Compound & Space group & System & Theory & Remark & Transition level above valence band (0/-1) [eV] \\
\hline
Hf3GeO8 & P-43m & Fe on Ge's site & ML-r²SCAN with HSE06 band edges & further charges may be stable & 1.67 \\
CO$_{9}$Ra$_{2}$SrTe$_{2}$ & P$\bar{1}$ & N-for-O substitution (N$_{O}$) & ML-r²SCAN with HSE06 band edges & further charges may be stable & 1.86 \\
Ag$_{6}$Ca$_{3}$CuF$_{27}$ & P2/m & Mg-for-Cu substitution (Mg$_{Cu}$) & ML-DD-RSH-CAM & further charges may be stable & 2.90 \\
AsGaSeSi & C2/m & As-on-Se antisite (As$_{Se}$) & ML-r²SCAN with HSE06 band edges & further charges may be stable & 0.26 \\